Estimated by a model fitted to DFT

ML-HSE06 predicts that Ti_i, q = +2 in GaSb (zinc-blende) has a kinetic barrier to long-range diffusion of 1.28 eV. ML-predicted r2SCAN gives W_int with charge +4 in InP (space group F-43m) (zinc-blende) a migration barrier of 1.79 eV.